Machine-learning estimates, not calculations

[surrogate r2SCAN+rVV10] InGaP₂ (112) [zincblende (110)] with a zirconium monogermanide (110) overlayer (remark: this method failed a lab check: work of separation): work of separation (WoS) = 1.7 J/m2
[surrogate r2SCAN+rVV10] P63/mmc Tc(10-10) on Pnma Ir3Si4(100): work of separation (WoS) = 4.2 J/m2
[surrogate r2SCAN+rVV10] P3121 IrGe4(10-11) on Fm-3m Pt(100): work of separation (WoS) = 3.8 J/m2
[surrogate r2SCAN+rVV10] lead selenide (100) with a TiRu (110) overlayer (remark: this method failed a lab check: work of separation): work of separation (WoS) = 2.3 J/m2